Learned estimates of DFT results (not first-principles results)

When TcFrF₆ (space group R3̄m, #166) is calculated with ML-r²SCAN shifted to the HSE06 gap, the photon energy hν at the 10 per micron onset of direct absorption is 3.8 eV.